These calculated values have been blurred a little, so none is exact

{"compound": "monoclinic hafnium oxide", "space_group": "P21/c, No. 14", "system": "Mg–Ta complex (Mg_Hf–Ta_Hf)", "method": "approximate HSE06", "binding energy of the complex (Mg_Hf (q = -2) + Ta_Hf (q = 0) -> (Mg_Hf–Ta_Hf) (q = -2), > 0 is attractive) [eV]": 0.35}
{"compound": "β-silicon carbide", "system": "B–vacancy complex (B_C–V_Si)", "method": "approximate HSE06", "remark": "B_C–v_Si(0) can rearrange into a lower defect; v_Si can rearrange into a lower defect", "binding energy of the complex (neutral defects, > 0 is attractive) [eV]": 1.28}
{"compound": "diamond cubic Si", "space_group": "Fd-3m", "system": "Sn on Si's site next to interstitial Si", "method": "approximate HSE06", "binding energy of the complex (Sn_Si (q = 0) + Si_i (q = +2) -> (Sn_Si–Si_i) (q = +2), > 0 is attractive) [eV]": 0.58}
{"compound": "wurtzite AlN", "space_group": "P63mc", "system": "B on Al's site next to C on N's site", "method": "approximate HSE06", "remark": "B_Al–C_N(+5) has rearranged away from the named sites; B_Al–C_N(+5) may not be converged; C_N(+4) may not be converged", "binding energy of the complex (B_Al (q = +1) + C_N (q = +4) -> (B_Al–C_N) (q = +5), > 0 is attractive) [eV]": 2.92}
{"compound": "gallium nitride", "system": "Al–Li complex (Al_Ga–Li_Ga)", "method": "approximate HSE06", "binding energy of the complex (Al_Ga (q = 0) + Li_Ga (q = -1) -> (Al_Ga–Li_Ga) (q = -1), > 0 is attractive) [eV]": -0.05}
{"compound": "diamond-cubic Ge", "space_group": "Fd-3m", "system": "Si on Ge's site next to Sn on Ge's site", "method": "approximate HSE06", "binding energy of the complex (Si_Ge (q = 0) + Sn_Ge (q = 0) -> (Si_Ge–Sn_Ge) (q = 0), > 0 is attractive) [eV]": 0.14}
{"compound": "alpha-Al2O3", "space_group": "R-3c", "system": "Ca on Al's site next to F on O's site", "method": "approximate HSE06", "binding energy of the complex (Fermi level in the middle of the gap, > 0 is attractive) [eV]": 0.7}
{"compound": "bixbyite indium oxide", "space_group": "Ia-3, No. 206", "system": "C–Zr complex (C_O–Zr_In)", "method": "approximate HSE06", "binding energy of the complex (neutral defects, > 0 is attractive) [eV]": -0.36}
{"compound": "rutile germanium dioxide", "space_group": "P42/mnm, No. 136", "system": "N–Si complex (N_O–Si_Ge)", "method": "approximate HSE06", "binding energy of the complex (N_O (q = 0) + Si_Ge (q = 0) -> (N_O–Si_Ge) (q = 0), > 0 is attractive) [eV]": -0.22}